Crystal, Space group, Theory, Real dielectric function ε1(633 nm)
intermetallic CaNaZn2, P4/mmm, ML-r²SCAN, -9.7
magnesium molybdenum sulfide (MgMo6S8), R-3, ML-r²SCAN, 17.1
intermetallic Mg5Pt6Ga, Immm, ML-r²SCAN, -6.9
niobium iron fluoride (NbFe2F2), I4/mmm, ML-r²SCAN, 5.9
strontium manganese germanide (SrMn3Ge2), P6_3/mmc, ML-r²SCAN, 2.5
Sr2Pd4Al3Bi, P-4m2, ML-r²SCAN, -13.1
InNb4C2P, P-6m2, ML-r²SCAN, 7.3
titanium tin arsenide (TiSnAs), P4/nmm, ML-r2SCAN+rVV10, 9.5
V12MoGe3, Pmmm, ML-r²SCAN, -4.3
intermetallic Y3AgAl3, C2/m, ML-r²SCAN, -3.4
Sn2TeSe2, Immm, ML-r2SCAN+rVV10, 9.8
La2Ag3Ga, Fmmm, ML-r²SCAN, -9.3
zirconium titanium nitride (ZrTi2N3), P2/m, ML-r²SCAN, -9.7
tantalum zirconium carbide (TaZrC), C2/m, ML-r²SCAN, 3.9
intermetallic Pd2Al, P-6m2, ML-r²SCAN, -5.3
intermetallic IrAu, P6/mmm, ML-r²SCAN, -11.0